Machine-learning estimates, not calculations

rutile GeO2, B on Ge's site next to Ba on Ge's site by ML-HSE06 => pair binding energy (B_Ge(0) + Ba_Ge(+2) → B_Ge–Ba_Ge(+2)) 1.8 eV
HfO2, Ag(Hf) diffusing via V(Hf) in charge state -6, monoclinic by ML-estimated r2SCAN => long-range migration barrier 2.45 eV
Si (space group Fd-3m), Mg_Si–V_Si pair in charge state -1, diamond-cubic by ML-HSE06 => kinetic barrier to long-range diffusion 1.93 eV
4H-SiC (space group P63mc), B on the C sublattice next to one F atom in an interstitial position by ML-estimated HSE06 (remark: shallow levels aren't counted) => thermodynamic +2/+1 level above the valence band 0.33 eV
HfZrO4 (space group Pc), nearest-neighbour pair of one Al atom in place of a host Hf atom and Ag at a site normally held by Zr, an ordered alloy by estimated HSE06 => binding energy (positive if they attract) (between neutral defects) 1.27 eV
hexagonal GaN, C_N-F_i pair by ML-HSE06 (remark: shallow levels aren't counted) => 0/-1 level, VBM-referenced 1.82 eV
c-In2O3, nearest-neighbour pair of Na occupying one In site and substitutional Ta on the In site by ML-predicted HSE06 => binding energy for E_F pinned at the host's own trapped hole's level 0.29 eV
theta-Al2O3, Be replacing an Al atom next to Zr substituting for Al by ML-HSE06 => binding energy (positive if they attract) (Be_Al(-1) + Zr_Al(+1) → Be_Al–Zr_Al(0)) 0.75 eV